Estimated by a model fitted to DFT

film of tetragonal CaMoO<sub>4</sub>(112) on rhombohedral TlSbTe<sub>2</sub>(0001)
functional: ML-r2SCAN+rVV10
work of separation: 0.28 J/m²

film of FeSi-type PdGa(100) on tetragonal MoSi<sub>2</sub>(001)
functional: ML-r2SCAN+rVV10
work of separation: 2.72 J/m²

P63/mmc Ta2GaC(0001) on Fd-3m ZrW2(111)
functional: ML-r2SCAN+rVV10
work of separation: 6.59 J/m²

film of CrB-type TaB(001) on tetragonal Ta<sub>2</sub>Si(112)
functional: ML-r2SCAN+rVV10
work of separation: 4.99 J/m²

film of cubic RuAl(100) on anti-ThCr2Si2-type Gd<sub>2</sub>BiO<sub>2</sub>(001)
functional: ML-r2SCAN+rVV10
work of separation: 3.52 J/m²

film of rhombohedral RbLuO<sub>2</sub>(10-14) on rhombohedral RbHoSe<sub>2</sub>(10-14)
functional: ML-r2SCAN+rVV10
work of separation: 0.68 J/m²

F-43m InSb(110) on P63/mmc Na3Sb(0001)
functional: ML-r2SCAN+rVV10
work of separation: 0.49 J/m²

film of cubic K<sub>2</sub>O(111) on rhombohedral Bi<sub>4</sub>Te<sub>3</sub>(10-14)
functional: ML-r2SCAN+rVV10
work of separation: 0.35 J/m²

Mo(110) on TiSi(001) (FeB structure)
functional: ML-r2SCAN+rVV10
remark: this method has passed no lab check, and failed one on pairs that react
work of separation: 3.87 J/m²

film of cubic TbHg(110) on tetragonal Co<sub>2</sub>B(110)
functional: ML-r2SCAN+rVV10
work of separation: 3.5 J/m²

film of cubic ScAl<sub>3</sub>(100) on tetragonal Hf<sub>3</sub>Te<sub>2</sub>(001)
functional: ML-r2SCAN+rVV10
work of separation: 0.72 J/m²

film of A15 W(100) on monoclinic TaAs<sub>2</sub>(20-1)
functional: ML-r2SCAN+rVV10
work of separation: 3.6 J/m²

film of body-centered cubic Na(110) on hexagonal BaAgP(11-20)
functional: ML-r2SCAN+rVV10
remark: this method failed a lab check: work of separation
work of separation: 0.73 J/m²

film of B2 PrHg(110) on trigonal CaMg<sub>2</sub>Bi<sub>2</sub>(10-11)
functional: ML-r2SCAN+rVV10
remark: this method failed a lab check: work of separation
work of separation: 1.06 J/m²

film of pyrite-type PtAs<sub>2</sub>(110) on cubic Xe(110)
functional: ML-r2SCAN+rVV10
work of separation: 0.25 J/m²

film of trigonal Ac<sub>2</sub>O<sub>3</sub>(0001) on cubic MgS(100)
functional: ML-r2SCAN+rVV10
work of separation: 1.26 J/m²

P-421c Pd4S(110) on Cmce P(010)
functional: ML-r2SCAN+rVV10
remark: this method failed a lab check: work of separation
work of separation: 2.36 J/m²

film of CuAu-I-type MnPt(001) on cubic CaSe(100)
functional: ML-r2SCAN+rVV10
remark: this method failed a lab check: work of separation
work of separation: 1.35 J/m²

film of cubic HfRu(110) on cubic Mg<sub>2</sub>Sn(110)
functional: ML-r2SCAN+rVV10
remark: this method failed a lab check: work of separation
work of separation: 2.87 J/m²

film of face-centered cubic Rh(110) on face-centered cubic Au(100)
functional: ML-r2SCAN+rVV10
work of separation: 3.27 J/m²

Immm V3B4(001) on Fm-3m NdSe(100)
functional: ML-r2SCAN+rVV10
work of separation: 2.6 J/m²

film of tetragonal CuInS<sub>2</sub>(110) on orthorhombic BaSiN<sub>2</sub>(010)
functional: ML-r2SCAN+rVV10
work of separation: 0.54 J/m²

Fm-3m SrF2(111) on R-3m RbLuS2(0001)
functional: ML-r2SCAN+rVV10
work of separation: 0.2 J/m²

film of cubic SrMg(100) on hexagonal Tc(0001)
functional: ML-r2SCAN+rVV10
work of separation: 2.43 J/m²

P63/mmc Ti2InN(0001) on Pm-3m YPd3(111)
functional: ML-r2SCAN+rVV10
work of separation: 3.77 J/m²

film of hexagonal Ru(10-10) on hexagonal Ta<sub>2</sub>AlC(0001)
functional: ML-r2SCAN+rVV10
work of separation: 6.43 J/m²

P63/mmc Ta3AlC2(0001) on P63mc ZnO(0001)B
functional: ML-r2SCAN+rVV10
remark: this method failed a lab check: work of separation
work of separation: 4.06 J/m²

film of hexagonal MgB<sub>2</sub>(10-11) on corundum-type Mg<sub>4</sub>Nb<sub>2</sub>O<sub>9</sub>(0001)
functional: ML-r2SCAN+rVV10
remark: this method failed a lab check: work of separation
work of separation: 1.07 J/m²

film of tetragonal CuAl<sub>2</sub>(101) on hexagonal WN(10-10)
functional: ML-r2SCAN+rVV10
work of separation: 1.8 J/m²

film of NaCl-type GdSb(100) on hexagonal CuS(0001)
functional: ML-r2SCAN+rVV10
work of separation: 1.73 J/m²

film of tetragonal LaOCl(001) on ReO3-type ScF<sub>3</sub>(110)
functional: ML-r2SCAN+rVV10
work of separation: 0.79 J/m²

film of trigonal Ta<sub>2</sub>C(0001) on cubic K<sub>2</sub>O(111)
functional: ML-r2SCAN+rVV10
remark: this method failed a lab check: work of separation
work of separation: 0.66 J/m²